Estimates, from a fitted model

# ML-estimated atomic volume Ω [Å³ per atom]; ML-estimated enthalpy of formation [eV/atom]; ML-estimated fusion temperature [kelvins]
Co2Ga2Nd: 16.89, -0.48, 1417
SSbH9C3Br4: 16.32, -0.25, 415
K3LuO10Rb2Ti3: 16.26, -2.87, 1462
AlCsSb3H5O12: 11.90, -1.70, 1011
C10Hf8Br4CuN2: 16.07, -0.92, 1903
Mo15K3O17: 13.44, -1.67, 1585
NaP2NbO8: 13.60, -2.60, 1225
La1.19Sr0.81MnO4: 13.56, -3.10, 2017
Ba4C23: 12.19, -0.12, 2234
TlBH4: 13.28, 0.03, 458
KH2SNO3: 12.55, -1.24, 627
Mg0.94Ca0.06Ti2O5: 11.48, -3.27, 1898
Dy2C2ClO2 (P21/c): 15.55, -2.35, 1615
TbHPtO3: 11.68, -2.09, 1613
MgAl6Si6: 18.82, -0.05, 1073
K2Cd5As4: 26.3, -0.37, 1066